Values estimated by a neural network for materials that may not exist (not calculations)

ML-r2SCAN gives La2VBi3Ga4 (Cmmm) a rms Fermi velocity of 4.2 ×10⁵ m/s. ML-r2SCAN gives Y3In13 intermetallic (P4/mmm) a rms Fermi velocity of 7.6 ×10⁵ m/s.